Learned estimates of DFT results for possibly hypothetical materials (not calculations):

When SrTlSn2HgCl9 [P-1] is calculated with ML-r2SCAN+rVV10 and r2SCAN, the conduction-band Fröhlich electron–phonon coupling constant is 6.

When Na3AsSe4 [I-43m] is calculated with ML-r2SCAN, the conduction-band Fröhlich electron–phonon coupling constant is 2.0.

We ran ML-r2SCAN on CaAg2TiS4 [I222] and found that its conduction-band Fröhlich electron–phonon coupling constant is 1.6.

We ran ML-r2SCAN on CsAsSe2 [Pbca] and found that its conduction-band Fröhlich electron–phonon coupling constant is 2.4.

When Tutton salt Tl2Zn(SO4)2·6H2O is calculated with ML-r2SCAN, the conduction-band Fröhlich electron–phonon coupling constant is 6.

We ran ML-r2SCAN on CsRb7Sc8O16 [R-3m] and found that its conduction-band Fröhlich electron–phonon coupling constant is 3.2.

When YGaCO [P63mc] is calculated with ML-r2SCAN, the conduction-band Fröhlich electron–phonon coupling constant is 0.9.

We ran ML-r2SCAN on Ca2CN2Cl [Pnma] and found that its conduction-band Fröhlich electron–phonon coupling constant is 3.1.